Rough figures, taken from calculations and perturbed at random.

System: substitutional Te on the As site at the Al0.5Ga0.5As/GaAs(001) interface (1.56×10¹⁴ per cm²); functional: approximate r²SCAN; E_rel (replacing As, GaAs atomic layer 3, ref. main interface site): about 0.0 eV.
For B in place of Ge or Si at the interface of Si on Si0.75Ge0.25(001) (1.66×10¹⁴ per cm²) (remark: the alloy is an ordered stand-in), the approximate r²SCAN substitutional impurity energy in the first atomic plane of silicon, referenced to the principal interfacial site is 0.13 eV.
Approximate r²SCAN predicts the E_rel (replacing Ga, GaN atomic layer 3, ref. main interface site) for substitutional B on the Ga or In site at the In0.25Ga0.75N/GaN(0001) heterointerface (2.85×10¹⁴ per cm²) to be 0.61 eV.
Approximate r²SCAN predicts the substitutional impurity energy in the third atomic plane of silicon, referenced to the principal interface site for magnesium occupying the silicon site at the interface of GaP grown on (001)-oriented silicon (1.69×10¹⁴ per cm²) to be 1.32 eV.
Modelling O in place of As or P at the interface of In0.5Ga0.5As on InP(001) (1.43×10¹⁴ per cm²) with approximate HSE06, one finds that the E(P site, 4th atomic layer of InP) − E(main interface site) is 0.0 eV.
